Machine-learning estimates, not calculations

Crystal & Functional & Remark & Interfacial work of separation [J m⁻²] \\
\hline
Al (001) on a ScPO$_{4}$ (100) substrate & ML-r2SCAN+rVV10 & this method failed a lab check: a work of adhesion's change between two substrates & 0.58 \\
Pnnm InS(010) on P-3m1 Nd2O2S(0001) & ML-r2SCAN+rVV10 & - & 0.76 \\
Nb$_{3}$B$_{2}$ (100)/CuSbS$_{2}$ (001) & ML-r2SCAN+rVV10 & this method failed a lab check: work of separation & 3.64 \\
ZrC (100)/MoO$_{3}$ (100) & ML-r2SCAN+rVV10 & this method failed a lab check: work of separation & 1.03 \\